1. Fe7(VO4)6 (P-1, No. 2), (110) facet: ML-r2SCAN+U surface energy γ 0.63 J/m^2
2. amorphous As0.12Te0.88: ML-r2SCAN+D3 (remark: a learned potential made the glass) predicted bandgap without tail states 0.85 eV
3. β-(Al0.625Ga0.375)2O3/β-Al1.5In0.25Ga0.25O3 heterojunction, coherently strained to (001)-oriented β-AlGaO3: an ML model of a dielectric-dependent hybrid+SOC (remark: this method failed a lab check) CBO (β-Al1.5In0.25Ga0.25O3 − β-Al1.25Ga0.75O3) -0.31 eV
4. Cu2TiS3 (Cc): ML-r2SCAN rigidity modulus 27.8 GPa
5. Fm-3m CeO2(110) on Fm-3m SrS(100): ML-r2SCAN+rVV10 (remark: this method failed a lab check) work of separation 0.80 J/m^2
6. CaBe4SiAs2 (P-3m1, No. 164): ML-r2SCAN formation energy from the elements -0.33 eV/atom
7. HgCdTe (Hg fraction 0.6875)/CdS0.1875Se0.125Te0.6875 heterojunction, coherently strained to (110)-oriented CdSe0.25Te0.75: ML-HSE06+SOC (remark: this method failed a lab check) CBO (CdS0.1875Se0.125Te0.6875 − Hg0.6875Cd0.3125Te) 0.41 eV
8. C17H19NO3 (Pna21, No. 33), (120) facet, from the bulk band edges: ML-HSE06 IP 5.93 eV
9. CdGaSbTe (R3m), Cd migration by the interstitial mechanism, charge: 2, path: the easiest: ML-r2SCAN+rVV10 on a learned potential's paths E_mig 0.38 eV
10. BaZn3Bi4Pt4 (P1, No. 1): ML-r2SCAN+rVV10 bulk modulus B 82 GPa
11. amorphous SiO2/HfO2 with a mixed-oxide dipole layer (75% Th, 25% Lu): ML-r2SCAN (remark: a learned potential made the glass; this method failed a lab check; the HfO2 is largely crystalline) threshold voltage shift -0.329 V
12. CsSc6Te8 (Fmm2): ML-r2SCAN formation energy from the elements -1.42 eV/atom
13. La2NbMoF14 (P21, No. 4): ML-r2SCAN+rVV10 valence-band hole effective mass 42 m_0
14. Ga8YAs7 (F-43m, No. 216), Ga vacancy diffusion, ion charge: 3, path: the easiest: ML-r2SCAN on a learned potential's paths E_mig 1.42 eV
15. Li5PS (P63/mmc, No. 194): ML-r2SCAN+rVV10 CBM effective mass 0.40 m_0
16. Sc3B2 (P4/mbm, No. 127): ML-r2SCAN+rVV10, from the Fermi surface mean plasma frequency 2.85 eV